Approximate values from a learned model for known or invented materials:

Calculations on CeZnAl5O10 [P21/c] with ML-r²SCAN+U yield an average electron effective mass of 0.82 m0. With ML-r²SCAN+rVV10, we obtain for Cs2CaEuSb2 [P3m1] an average electron effective mass of 0.54 m0. With ML-r²SCAN+U, we obtain for Cs3VTeF5 [I4mm] an average electron effective mass of 15.1 m0. Calculations on W3SbO12(NO2) [R-3m] with ML-r²SCAN+U yield an average electron effective mass of 0.63 m0. Calculations on Ba2Br2TeSeF2 [P4mm] with ML-r2SCAN yield an average electron effective mass of 0.43 m0. Calculations on K2AmO4 [I4/mmm] with ML-r2SCAN yield an average electron effective mass of 3.5 m0. With ML-r²SCAN+U, we obtain for Ba2V(BO3)2 [C2/m] an average electron effective mass of 1.44 m0. With ML-r2SCAN, we obtain for hafnium pyroarsenate (HfAs2O7) [Pnnm] an average electron effective mass of 0.56 m0. With ML-r2SCAN, we obtain for CH7N7O4 [P-1] an average electron effective mass of 12.0 m0. Calculations on BaPO2N [R-3c] with ML-r2SCAN yield an average electron effective mass of 0.59 m0. Calculations on ordered Ba0.5Sr1.5NBr [R-3m] with ML-r2SCAN yield an average electron effective mass of 0.59 m0. With ML-r2SCAN, we obtain for CsHgScF6 [P312] an average electron effective mass of 0.98 m0. Calculations on KTaOI4 [C2] with ML-r²SCAN+rVV10 yield an average electron effective mass of 1.21 m0. With ML-r²SCAN+rVV10, we obtain for SbW2O8F [I-4c2] an average electron effective mass of 0.75 m0. Calculations on Na2Li4FeCuH10 [P-1] with ML-r2SCAN yield an average electron effective mass of 1.31 m0. Calculations on CsNa3Li3HBr8 [P21/c] with ML-r²SCAN+rVV10 yield an average electron effective mass of 0.45 m0.